- tetragonal Sn3In2Zn3Al4Sb12 (space group I-4): ML-DFT-r2SCAN effective mass of electrons 0.094 m_0
- monoclinic InSm2NdO6 (space group P21), (001) surface, from the bulk band edges: ML-DFT-HSE06 (remark: 4f levels left out) E_vac − E_VBM 5.90 eV